Machine-learning estimates for possibly hypothetical materials (not simulated directly)

At the ML-r²SCAN+rVV10 level, amorphous Al52La33N10Cu5 oxide (remark: a learned potential made the glass) shows an E_form of -3.25 eV atom⁻¹.

According to ML-r²SCAN+rVV10, Fr2NiP2 (space group Cmcm) has an incompressibility of 24.5 GPa.

At the ML-r²SCAN+rVV10 level, Cs2CeCu2Se4 (space group C2/m, No. 12) (temperature: 300) shows a r2SCAN-BTE orientationally averaged lattice thermal conductivity at 300 K in the isotopically pure limit of 1.48 W/mK.

According to ML-r²SCAN+rVV10, Hf2VTe4 (space group P-6m2, No. 187) has an estimated electronic band gap of 0.00 eV.

At the ML-r2SCAN meta-GGA level, Ca2AgO2(AsO4) (space group Cmc21) (remark: without LO-TO splitting) shows a highest phonon wavenumber at q = 0 (without LO–TO splitting) of 856 cm⁻¹.

At the ML-r2SCAN meta-GGA level, the (001) surface of BPON2 (space group Cc, No. 9) shows a valence band maximum below the vacuum level of 7.26 eV.

At the ML-r2SCAN meta-GGA level, Hf9V4B (space group P6_3/mmc, No. 194) shows an incompressibility of 113 GPa.

According to ML-r2SCAN meta-GGA, a neutral vacancy on the O sublattice (V_O) in NbAsO5 (space group P-1, No. 2) (O-rich) has a formation energy of 2.21 eV.

According to ML-r2SCAN meta-GGA, Hf4SnC2As (space group P-6m2, No. 187) has an incompressibility of 160 GPa.

At the ML-r²SCAN+rVV10 with HSE06 band edges level, a Co substitutional on Zn (Co_Zn) in Ca3ZnTe2Se2 (space group P-1, No. 2) (at the defect's most favorable μ limit) (remark: further charges may be stable) shows a defect formation energy with E_F halfway between the VBM and CBM of 0.26 eV.

At the ML-r2SCAN meta-GGA level, CuRuCoS4 (space group Imma, No. 74) shows an E_f of -0.51 eV atom⁻¹.

According to ML-r²SCAN with HSE06 band edges, a native O interstitial (O_i) in AgInSe2O8 (space group P2/c, No. 13) (at the defect's most favorable μ limit) (remark: further charges may be stable) has a defect formation energy with E_F halfway between the VBM and CBM of 2.17 eV.